{"formula": "trigonal Ba3OSe2", "sg": "P-3m1, trigonal", "xc": "ML-r²SCAN+rVV10", "vibrational free energy (1000 K) [meV/atom]": -500}
{"formula": "trigonal EuZr6WO16", "sg": "P3, trigonal", "xc": "ML-DFT (r2SCAN)", "vibrational free energy (1000 K) [meV/atom]": -214}
{"formula": "orthorhombic NaBaFeF6", "sg": "Pbam, orthorhombic", "xc": "ML-r²SCAN+U", "vibrational free energy (1000 K) [meV/atom]": -322}
{"formula": "rhombohedral Sr2CaMg4Fe3O4", "sg": "R3m, rhombohedral", "xc": "ML-r²SCAN+U", "vibrational free energy (1000 K) [meV/atom]": -300}
{"formula": "triclinic Be35IrO36", "sg": "P1, triclinic", "xc": "ML-DFT (r2SCAN)", "vibrational free energy (1000 K) [meV/atom]": -45}
{"formula": "Hf2TaC2Te", "sg": "P63/mmc", "xc": "ML-DFT (r2SCAN)", "vibrational free energy (1000 K) [meV/atom]": -305}
{"formula": "cubic Ag4Al6O12S", "sg": "I-43m, cubic", "xc": "ML-DFT (r2SCAN)", "vibrational free energy (1000 K) [meV/atom]": -214}
{"formula": "tetragonal CaZr7Cd2N5", "sg": "I4/mmm, tetragonal", "xc": "ML-DFT (r2SCAN)", "vibrational free energy (1000 K) [meV/atom]": -290}
{"formula": "orthorhombic Ta3MoCo2", "sg": "Fmm2, orthorhombic", "xc": "ML-DFT (r2SCAN)", "vibrational free energy (1000 K) [meV/atom]": -388}
{"formula": "monoclinic Nb2O5", "sg": "C2/c, monoclinic", "xc": "ML-DFT (r2SCAN)", "vibrational free energy (1000 K) [meV/atom]": -194}
{"formula": "monoclinic Zn2CdTa2O8", "sg": "C2/c, monoclinic", "xc": "ML-r²SCAN+U", "vibrational free energy (1000 K) [meV/atom]": -240}